Estimated by a model fitted to DFT

Crystal & Functional & Remark & Work of separation [J m-2] \\
\hline
tetragonal CoPt(100)/orthorhombic Rh$_{2}$O$_{3}$(100) stack & estimated r2SCAN+rVV10 & this method failed a lab check: work of separation & 2.79 \\
orthorhombic PdSi(011)/TiO$_{2}$(101) [P4$_{2}$/mnm] stack & estimated r2SCAN+rVV10 & this method failed a lab check: work of separation & 1.47 \\
cubic LiTl(110)/monoclinic Nb$_{6}$C$_{5}$(11$\bar{1}$) stack & estimated r2SCAN+rVV10 & - & 2.02 \\
Pm-3m Ni3Ge(110) on Fd-3m C(110) & estimated r2SCAN+rVV10 & this method failed a lab check: work of separation & 5.09 \\
cubic Co$_{2}$FeAl(111)/hexagonal NbB$_{2}$(11$\bar{2}$0) stack & estimated r2SCAN+rVV10 & - & 4.2 \\
tetragonal Ta$_{2}$Si(112)/rhombohedral InF$_{3}$(0001) stack & estimated r2SCAN+rVV10 & this method failed a lab check: work of separation & 2.24 \\
cubic Al(110)/trigonal SnSe$_{2}$(0001) stack & estimated r2SCAN+rVV10 & this method failed a lab check: work of separation & 1.74 \\
cubic LaMg(110)/monoclinic LaTaO$_{4}$(001) stack & estimated r2SCAN+rVV10 & this method failed a lab check: work of separation & 1.58 \\
Pm-3n Cr3Si(111) on P-62m NaO(0001) & estimated r2SCAN+rVV10 & this method failed a lab check: work of separation & 2.48 \\
hexagonal Pd$_{2}$Si(10$\bar{1}$0)/tetragonal HfGeO$_{4}$(112) stack & estimated r2SCAN+rVV10 & this method failed a lab check: work of separation & 2.03 \\
orthorhombic Ir$_{2}$Si(100)/hexagonal Hf$_{3}$Al$_{3}$C$_{5}$(0001) stack & estimated r2SCAN+rVV10 & - & 4.5 \\
hexagonal Be(10$\bar{1}$0)/orthorhombic BiInO$_{3}$(110) stack & estimated r2SCAN+rVV10 & this method failed a lab check: work of separation & 1.94 \\